Within ML-r2SCAN meta-GGA, the Ga2AsP(110)–ZrCu5 interface is found to have a specific interface energy γi of 0.59 J/m².
Within ML-r2SCAN meta-GGA, TaC on CdTe(001) is found to have a specific interface energy γi of 1.35 J/m².
Within ML-r2SCAN meta-GGA, the O-terminated diamond(110)–Zr2Pd interface is found to have a specific interface energy γi of -4.29 J/m².
Within ML-r2SCAN meta-GGA, the ZnO(0001)–CoSi2 interface is found to have a specific interface energy γi of -1.31 J/m².
Within ML-r2SCAN meta-GGA, the GaN(0001)–Y3Si5 interface is found to have a specific interface energy γi of 0.41 J/m².
the BP(110)–ZrIr2 interface was studied in ML-r2SCAN meta-GGA, where its specific interface energy γi equals 1.40 J/m².
the β-Ga2O3(100)–VRh interface was studied in ML-r2SCAN meta-GGA, where its specific interface energy γi equals 0.34 J/m².
Co on ZnTe(001) was studied in ML-r2SCAN meta-GGA, where its specific interface energy γi equals 2.15 J/m².